Machine-learning estimates, not calculations

ML-r2SCAN+rVV10 run on YZn (110) deposited on W2B (101) finished: work of separation = 3.56 J/m^2
ML-r2SCAN+rVV10 run on NbBO4 (110) deposited on MgGeAs2 (110) finished: work of separation = 0.82 J/m^2
ML-r2SCAN+rVV10 run on PtSb (10-11) deposited on Ag3AsS3 (11-20) (remark: this method failed a lab check: work of separation) finished: work of separation = 1.16 J/m^2
ML-r2SCAN+rVV10 run on P63/mmc La(0001) on R-3c Ga2O3(0001) (remark: this method failed a lab check: work of separation) finished: work of separation = 2.47 J/m^2